Neural-network predictions for real and hypothetical materials

ML-r2SCAN+rVV10 predicts that amorphous silicon boron calcium aluminum oxide (Si0.53B0.23Ca0.19Al0.05O1.67) (remark: a learned potential made the glass) has a Young's modulus E of 58 GPa.